A fitted model's guesses for real and hypothetical materials (not calculations):

formula	space group	case	theory	remark	result
PbH6S2Cl6(0001) surface	P321, trigonal	-	ML-r²SCAN+rVV10	-	valence band maximum below the vacuum level 7.27 eV
FeTiN	P4/nmm, tetragonal	-	ML-r²SCAN	-	rigidity modulus 136 GPa
TiAl2 on InAlAs2(001)	-	-	ML-r²SCAN	-	interface energy 0.86 J/m2
Cu5Al3	Cmmm	neutral Al vacancy, Al-rich	ML-r²SCAN	-	energy of formation 0.77 eV
crystalline V3RhN4 on amorphous ZrO2	-	-	ML-r²SCAN	a learned potential made the glass	unrelaxed work of separation 1.88 J/m2
Sr3Pt2P4	C2/m, monoclinic	-	ML-r²SCAN	-	Drude plasma energy ħΩ_p 3.16 eV
Ra2CeGe2Bi2O11	I4/mmm, tetragonal	substitutional Cl impurity at the O site, under the most favorable growth conditions for the defect	ML-r²SCAN with HSE06 band edges	further charges may be stable	ΔHf (EF = E_VBM + Eg/2) 1.58 eV
amorphous Zr48Ga38Si14 oxide	-	-	ML-r²SCAN+rVV10	a learned potential made the glass	volumetric mass density 4.87 g cm⁻³